Sc9Al3ZnCd2Se21 (P1, #1)
functional: ML-r2SCAN+rVV10
lattice vibrational free energy at 298 K: -26 meV per atom

Li5Sb3Ir2Se5S5 (R3m, #160)
functional: ML-r2SCAN+rVV10
lattice vibrational free energy at 298 K: -12 meV per atom

Zr5Sn3Se (P6_3/mcm, #193)
functional: ML-r2SCAN
lattice vibrational free energy at 298 K: -27 meV per atom

Cs2CeBr4Cl2 (C2/m, #12)
functional: ML-r2SCAN+rVV10
lattice vibrational free energy at 298 K: -76 meV per atom

Tl6BrO7 (C222_1, #20)
functional: ML-r2SCAN
lattice vibrational free energy at 298 K: -21 meV per atom

MnScSbO6 (P1, #1)
functional: ML-r2SCAN+U
lattice vibrational free energy at 298 K: 57 meV per atom

ZnFe(SeO4)F (P-1)
functional: ML-r2SCAN+U
lattice vibrational free energy at 298 K: 32 meV per atom

Rb2OsCl6 (Fm-3m, #225)
functional: ML-r2SCAN+rVV10
lattice vibrational free energy at 298 K: -39 meV per atom